Calculated results with some random noise added

approximate hybrid DFT (HSE06) run on monoclinic hafnium oxide [P2_1/c, #14], V_O–V_O finished: E_bind for V_O^+ + V_O^+ -> (V_O-V_O)^2+ (positive = bound) = -0.26 eV